Surrogate-model predictions

crystal	theory	remark	result
tetragonal Mo3B2(100)/hexagonal Mg(10-10)	ML-estimated r2SCAN+rVV10	-	interface separation energy 2.8 J m-2
hexagonal Pm(0001)/orthorhombic SrCaSi(001)	ML-estimated r2SCAN+rVV10	this method failed a lab check: work of separation	interface separation energy 1.4 J m-2
tetragonal Zr2Ni(110)/tetragonal Ba4Sb2O(101)	ML-estimated r2SCAN+rVV10	this method failed a lab check: work of separation	interface separation energy 1.5 J m-2
rock-salt NdTe(100)/cubic CdTe(100)	ML-estimated r2SCAN+rVV10	this method failed a lab check: work of separation	interface separation energy 0.9 J m-2
CuPd(110) deposited on MoSi2(101)	ML-estimated r2SCAN+rVV10	this method has passed no lab check, and failed one on pairs that react	work of interfacial separation per unit area 3.9 J m-2
cubic Cs2SnCl6(100)/tetragonal Ca4As2O(001)	ML-estimated r2SCAN+rVV10	-	interface separation energy 0.2 J m-2
Sr(001) deposited on Sc2Si2O7(110)	ML-estimated r2SCAN+rVV10	this method failed a lab check: a work of adhesion's change between two substrates	work of interfacial separation per unit area 0.7 J m-2
hexagonal Li3As(10-10)/rhombohedral KDyS2(10-14)	ML-estimated r2SCAN+rVV10	-	interface separation energy 0.6 J m-2
monoclinic Ni5Ge3(110)/hexagonal Hf(0001)	ML-estimated r2SCAN+rVV10	-	interface separation energy 4.2 J m-2
orthorhombic Zr3AlN(001)/hcp Os(10-10)	ML-estimated r2SCAN+rVV10	-	interface separation energy 4.6 J m-2
TaN(10-10) [P-6m2]/L10 MnPt(001)	ML-estimated r2SCAN+rVV10	-	interface separation energy 3.6 J m-2
tetragonal CoGa3(111)/β-Mo2N(100)	ML-estimated r2SCAN+rVV10	-	interface separation energy 2.9 J m-2